Estimated by a model fitted to DFT

Q: What does estimated r2SCAN+rVV10 give for Hf(0001) in contact with Mg-terminated KMgF₃(001) (remark: this method failed a lab check: a work of adhesion's change between two substrates)?
A: The work of separation is 0.88 J/m².

Q: What does estimated r2SCAN+rVV10 give for the R-3m Y₂C(0001)/R-3m GeSb₂Te₄(0001) interface (remark: this method failed a lab check: work of separation)?
A: The work of separation is 1.97 J/m².

Task: estimate the estimated r2SCAN+rVV10 result for the Fm-3m PbSe(110)/R-3m CaCN₂(01-12) interface.
Answer: work of separation 0.43 J/m²

Task: estimate the estimated r2SCAN+rVV10 result for P63/mmc Os(0001) on Fm-3m NdS(100).
Answer: work of separation 2.42 J/m²

Q: What does estimated r2SCAN+rVV10 give for the Pm-3n Nb₃Au(100)/Pm-3m HfRu(110) interface?
A: The work of separation is 4.15 J/m².

Task: estimate the estimated r2SCAN+rVV10 result for Fm-3m Fe3Si(110) on Im-3m Nb(110).
Answer: work of separation 4.5 J/m²

Q: What does estimated r2SCAN+rVV10 give for P63mc AlN(0001)A on I41/amd TbVO4(100)?
A: The work of separation is 1.76 J/m².

Q: What does estimated r2SCAN+rVV10 give for Pm-3m NbIr3(111) on Cmc21 Mg2PN3(100) (remark: this method failed a lab check: work of separation)?
A: The work of separation is 1.83 J/m².

Task: estimate the estimated r2SCAN+rVV10 result for the Pm-3m LaPb₃(111)/Fm-3m Ni(111) interface.
Answer: work of separation 2.63 J/m²

Task: estimate the estimated r2SCAN+rVV10 result for CuAu(101) in contact with SrMoO₄(001) (remark: this method failed a lab check: a work of adhesion's change between two substrates).
Answer: work of separation 0.55 J/m²

Task: estimate the estimated r2SCAN+rVV10 result for I4/mcm TiSb2(110) on P63/mmc BaNiO3(10-10) (remark: this method failed a lab check: work of separation).
Answer: work of separation 1.15 J/m²

Q: What does estimated r2SCAN+rVV10 give for the P6₃mc BeO(11-20)/P-42₁m BaSe₃(100) interface?
A: The work of separation is 0.31 J/m².

Task: estimate the estimated r2SCAN+rVV10 result for Os(0001) in contact with Ti-terminated Ti₂SC(0001) (remark: this method has passed no lab check, and failed one on pairs that react).
Answer: work of separation 5.65 J/m²

Q: What does estimated r2SCAN+rVV10 give for the Fd-3m CoAl₂O₄(100)/Pm-3m KTaO₃(110) interface?
A: The work of separation is 2.42 J/m².

Q: What does estimated r2SCAN+rVV10 give for the Im-3m Cs(100)/Fm-3m PbS(100) interface (remark: this method failed a lab check: work of separation)?
A: The work of separation is 0.42 J/m².

Task: estimate the estimated r2SCAN+rVV10 result for the R-3m Bi(01-12)/P6₃/mmc Hf(10-10) interface.
Answer: work of separation 2.54 J/m²